# Neural-network predictions for materials that may not exist

At the ML-r2SCAN+rVV10 level, the (11-20) surface of YbFe in P63/mmc shows a work function Φ of 3.12 eV.
At the ML-HSE06 hybrid DFT level, a H interstitial (H_i) in MoSeS in P-6m2 (remark: further charges may be stable) shows a (+/0) thermodynamic transition level above the valence band edge of 0.96 eV.
According to an ML model of a dielectric-dependent hybrid with spin–orbit coupling, the β-(AlxGa1−x)2O3 (x = 0.375)/β-AlxIn1−xGaO3 (x = 0.75) heterojunction, strained to β-AlGaO3 (010) (remark: this method failed a lab check) has a valence band discontinuity ΔEv (positive if higher in the first layer) of -0.04 eV.
According to ML-r2SCAN meta-GGA, NiP2O7 in P2_1/c (remark: without LO-TO splitting) has a highest optical phonon frequency at Γ of 1199 cm-1.
At the ML-r2SCAN meta-GGA level, Si2Sn2GePt17Rh in Pmm2 shows an estimated band gap of 0.00 eV.
At the ML-r2SCAN meta-GGA level, CsSrI3 in Pnma shows an electronic part of the relative permittivity at the r²SCAN level of 3.08.
According to ML-r2SCAN+U, ordered Hf0.5Zr0.5FeF6 in P1 has an effective mass of holes of 48 m0.
At the ML-r2SCAN with HSE06 band edges level, a Ta-on-Ba antisite defect (Ta_Ba) in Ba2Ti3Ta4O18 in P2_1/c (remark: further charges may be stable) shows a (+/0) thermodynamic transition level above the valence band edge of 4.03 eV.
At the ML-r2SCAN+rVV10 level, the Cu(111)–Nb-terminated 211 MAX-structured Nb2AlC(0001) interface (remark: this method failed a lab check) shows a work of interfacial separation per unit area of 4.31 J/m2.
According to ML-r2SCAN meta-GGA, the (30-1) facet of InAl31Sb16As16 in C2 has a γ_surf of 0.72 J/m2.
According to ML-r2SCAN with HSE06 band edges, S replacing O (S_O) in CaZrGeO5 in P-1 (optimal growth conditions for forming the defect) (remark: further charges may be stable) has an energy of defect formation with the Fermi level at the gap centre of 1.78 eV.
According to ML-r2SCAN+rVV10 with HSE06 band edges, SiGe(110) grown on ZrSe2(0001) has a valence band discontinuity ΔEv (positive if higher in the film) of 0.42 eV.
According to ML-r2SCAN meta-GGA, MnReO5 in I-4 (temperature: 300) has an isotope-pure κph at room temperature, averaged over directions (BTE, r2SCAN) of 3.18 W/(m K).
At the ML-r2SCAN meta-GGA level, the largely disordered BaPt–amorphous ZrO2 interface (remark: a learned potential made the glass; this method failed a lab check) shows an effective metal work function of 3.51 eV.
According to ML-DFT (PBEsol), Al7Ga7Co14Ir7Pt in Cm has a rigidity modulus of 98 GPa.
At the ML-r2SCAN meta-GGA level, LaYMo2N6 in Pbca shows an effective mass of holes of 1.85 m0.